Machine-learning estimates, not calculations

crystal  symmetry  system  method  result
zinc-blende ZnS  F-43m  K at a site normally held by Zn immediately neighbouring substitutional W on the Zn site  surrogate HSE06  fixed-charge binding energy for K_Zn(-1) + W_Zn(+2) → K_Zn–W_Zn(+1) 0.93 eV
zinc-blende ZnSe  -  Hf_Zn-Zn_Se pair  surrogate HSE06  binding energy of the 0 complex 1.44 eV
β-Ga2O3  -  W_Ga substitutional defect in the first coordination shell of substitutional Cl on the O site  ML-predicted HSE06  Fermi-level-dependent binding energy at the conduction band's bottom 0.01 eV
diamond cubic Si  Fd-3m  F_i defect and the Mn interstitial on neighbouring sites  surrogate HSE06  fixed-charge binding energy (q = +2) 0.39 eV
rutile TiO2  -  La_Ti-Re_Ti complex  ML-estimated HSE06  binding energy in the neutral charge state 2.6 eV
4H-SiC  -  one Na atom in an interstitial position and one S atom in place of a host C atom on neighbouring sites  surrogate HSE06  binding energy of the neutral pair 0.46 eV
monoclinic HfO2  -  As_O-N_i complex  ML-predicted HSE06  binding energy when E_F lies at the host's own trapped hole's level -3.2 eV
hexagonal La2O3  -  S on the O sublattice immediately neighbouring Te substituting for O  ML-HSE06  binding energy (positive if they attract) (S_O(0) + Te_O(0) → S_O–Te_O(0)) 0.59 eV
B1 MgO  -  substitutional B on the Mg sublattice paired with a Sb atom occupying a Mg site  surrogate HSE06  binding energy with the Fermi level at the conduction band's bottom 1.87 eV
BN  F-43m  nearest-neighbor pair of a Fe atom at an interstitial site and Ti substituting for B  ML-predicted HSE06  fixed-charge binding energy for Ti_B(+1) + Fe_i(+1) → Ti_B–Fe_i(+2) -0.37 eV
wurtzite AlN  -  complex of Ta at an Al site and Zr in place of one Al atom  ML-HSE06  binding energy for Ta_Al(+2) + Zr_Al(+1) → Ta_Al–Zr_Al(+3) -1 eV
alpha-SnO  P4/nmm  complex of a lithium atom occupying a tin site and substitutional rhenium on the tin sublattice  surrogate HSE06  pair binding energy for a Fermi level at the conduction band's bottom 0.42 eV